# Surrogate-model predictions for known or invented materials

Within ML-r2SCAN and HSE06, hexagonal plutonium trifluoride [P63/mmc] is found to have a total infrared absorption intensity of 1231 km/mol.
Within ML-r²SCAN, monoclinic Ba3Si4P6 [P21/m] is found to have a total infrared absorption intensity of 5953 km/mol.
Within ML-r²SCAN, orthorhombic ZnCr6Hg2Se9S3 [Cmc21] is found to have a total infrared absorption intensity of 3895 km/mol.
Within ML-r²SCAN, tetragonal NdZnAsO [P4/nmm] is found to have a total infrared absorption intensity of 3115 km/mol.
Ra3CaGe2O6 [P-3m1] was studied in ML-r²SCAN, where its total infrared absorption intensity equals 8129 km/mol.
Within ML-r²SCAN, orthorhombic magnesium sulfite [Pnma] is found to have a total infrared absorption intensity of 2849 km/mol.
Within ML-r2SCAN+rVV10 and HSE06, triclinic Rb2Tb2NiSe5S6 [P-1] is found to have a total infrared absorption intensity of 2236 km/mol.
K2Cr3Cl2F6 [P21/c] was studied in ML-r2SCAN+U and HSE06, where its total infrared absorption intensity equals 2874 km/mol.
monoclinic KInP4O12 [C2/c] was studied in ML-r2SCAN and HSE06, where its total infrared absorption intensity equals 12105 km/mol.
Within ML-r²SCAN, triclinic Zn(SH)2 [P1] is found to have a total infrared absorption intensity of 991 km/mol.
Within ML-r²SCAN, triclinic KAg2NbS4 (potassium silver niobium sulfide) [P1] is found to have a total infrared absorption intensity of 1395 km/mol.
Within ML-r2SCAN+rVV10 and r2SCAN, monoclinic KLaSm2Tl2Te2Se4 [C2/m] is found to have a total infrared absorption intensity of 2442 km/mol.
Within ML-r²SCAN, rhombohedral BaThSiTe3S [R3m] is found to have a total infrared absorption intensity of 2492 km/mol.
Ba3Sr9Al4O16F4 [P422] was studied in ML-r²SCAN, where its total infrared absorption intensity equals 20119 km/mol.
monoclinic Zn2MnWO6 (zinc manganese tungsten oxide) [C2/c] was studied in ML-r2SCAN+U and PBEsol+U, where its total infrared absorption intensity equals 9271 km/mol.
Within ML-r2SCAN+rVV10 and r2SCAN, monoclinic Rb2NaInSb2 (rubidium sodium indium antimonide) [Pm] is found to have a total infrared absorption intensity of 693 km/mol.